Neural-network predictions for materials that may not exist (not simulated directly)

ML-HSE06 hybrid DFT predicts that C36 Cu1 Sn35 (space group P3m1) has a predicted Eg of 0.05 eV.
an ML model of a dielectric-dependent hybrid + SOC gives the β-AlIn₀.₂₅Ga₀.₇₅O₃/β-Ga₂O₃ interface (substrate: β-AlIn₀.₅Ga₀.₅O₃(001)) (remark: this method failed a lab check) a valence-band edge of β-AlIn₀.₂₅Ga₀.₇₅O₃ above that of β-Ga₂O₃ of -0.15 eV.
ML-HSE06 hybrid DFT gives Ag1 La5 O7 S5 Ti2 (space group Pmmn) a predicted Eg of 2.38 eV.
ML-r2SCAN meta-GGA gives Ni4GaSi7 (space group I41/a) a formation energy per atom of -0.31 eV atom⁻¹.
ML-HSE06 hybrid DFT gives Ac1 O4 Sb1 (space group P2₁/c) (remark: without LO-TO splitting) a highest Γ-point phonon frequency of 758 cm^-1.
ML-r2SCAN with HSE06 band edges predicts that the V₂B₃/diamond(001) interface (remark: this method failed a lab check) has an n-type barrier height of 4.22 eV.
ML-r2SCAN+rVV10 predicts that C₂H₂TlN₉ (space group P2₁/c) has an effective mass (holes) of 6.9 m_e.
ML-r2SCAN and r2SCAN+rVV10 predicts that K1 Te3 Y1 Zn1 (space group Cmcm) has an ion-clamped dielectric constant of 6.35.
ML-r2SCAN with HSE06's shift predicts that amorphous 60SiO₂·27ZrO₂·13HfO₂ (remark: a learned potential made the glass; this method failed a lab check) has a predicted Tauc gap of 5.78 eV.
ML-r2SCAN+rVV10 with HSE06 band edges gives monolayer PtSe₂ supported on RhTe₂ (remark: this method failed a lab check) an n-type barrier height of 0.83 eV.
ML-r2SCAN meta-GGA predicts that Sc6Ir2O (space group Amm2) has a predicted Eg of 0.00 eV.
ML-r2SCAN meta-GGA predicts that a (201)-oriented surface of Er3 Hf1 Re4 (space group Cmmm) has a WF of 3.40 eV.